crystal; space group; case; theory; remark; result
Er2Os; Pnma; -; ML-PBEsol+SOC; -; intrinsic resistivity at 300 K 67 uOhm cm
Ba3CaTiTeO9; P21/c; -; ML-HSE06 hybrid DFT; -; estimated band gap 4.93 eV
Ba₂La₂Si₃Sn₁₂BIr₄; P6/mmm; -; ML-r2SCAN meta-GGA; -; K0 82 GPa
Rb6HgTe4; P63mc; (0001) surface, from the bulk band edges; ML-HSE06 hybrid DFT; -; ionisation energy 3.38 eV
Sm₃Sb₅O₁₂; I4̄3m; -; ML-r2SCAN meta-GGA; without LO-TO splitting; highest phonon wavenumber at q = 0 (without LO–TO splitting) 699 cm⁻¹
ordered BeSn₀.₅Ge₀.₅P₂; I4̄; -; ML-r2SCAN, quasi-harmonic to first order; -; average linear CTE at 300 K (r2SCAN) 5.4 ×10⁻⁶ K⁻¹
Sc₃Mg in contact with a-ZrO₂; -; -; ML-r2SCAN meta-GGA; a learned potential made the glass; unrelaxed work of separation 4.38 J m⁻²
amorphous Y44Si34La12Mg10 oxide; -; -; ML-r2SCAN meta-GGA; a learned potential made the glass; formation energy per atom (ΔEf) -3.44 eV/atom
La₂CrC₂; P4₂/mnm; -; ML-r2SCAN, quasi-harmonic to first order; -; average linear CTE at 300 K (r2SCAN) 7.2 ×10⁻⁶ K⁻¹
LaNb in contact with a-ZrO₂, with 7 interfacial O atoms per nm²; -; -; ML-r2SCAN meta-GGA; "a learned potential made the glass; this method failed a lab check"; EWF 3.49 eV
Mo(110)/rock salt-type KBr(001); -; -; ML-r2SCAN+rVV10 with HSE06 band edges; -; n-type Schottky barrier height 1.59 eV
Tl₃MnGe₂Br₉; I4̄2m; -; ML-HSE06 hybrid DFT; -; estimated band gap 2.35 eV